NbTaO4 (space group #109)
functional: ML-HSE06
electronic dipole polarizability: 11 Å³ per formula unit

LiBMo3O8 (space group #156)
functional: ML-HSE06
electronic dipole polarizability: 19 Å³ per formula unit

Mg5CaSe6 (space group C2/m)
functional: ML-HSE06
electronic dipole polarizability: 37 Å³ per formula unit

Y4Be3O9 (space group #155)
functional: ML-r²SCAN
electronic dipole polarizability: 21 Å³ per formula unit

SbO4N (space group #54)
functional: ML-r2SCAN and r2SCAN+rVV10
electronic dipole polarizability: 9 Å³ per formula unit

BiLuOS2 (space group #129)
functional: ML-HSE06
electronic dipole polarizability: 19 Å³ per formula unit

Ru2YMn3O9 (space group #8)
functional: ML-HSE06
electronic dipole polarizability: 28 Å³ per formula unit

Sr5NdTaWO12 (space group Aem2)
functional: ML-HSE06
electronic dipole polarizability: 32 Å³ per formula unit